Properties predicted by machine learning for real and hypothetical materials (not calculations).

crystal; symmetry; functional; remark; highest-frequency Γ mode without LO–TO splitting [cm^-1]
Hf2TeOsPt8; Imm2; ML-r2SCAN meta-GGA; without LO-TO splitting; 215